Surrogate-model predictions

Task: estimate the surrogate HSE06 result for an aluminum–indium defect pair (Al$_\text{Hf}$–In$_\text{Hf}$) in ordered Hf$_{0.5}$Zr$_{0.5}$O$_2$ (Pc) (ordered alloy structure) (remark: shallow levels aren't counted).
Answer: E(-2/0) - E$_{VBM}$ 1.48 eV

Q: What does surrogate HSE06 give for I on O's site next to interstitial H in beta-Ga2O3 (C2/m)?
A: The complex binding energy for n-type limit, E$_F$ = E$_c$ (> 0 is attractive) is -0.27 eV.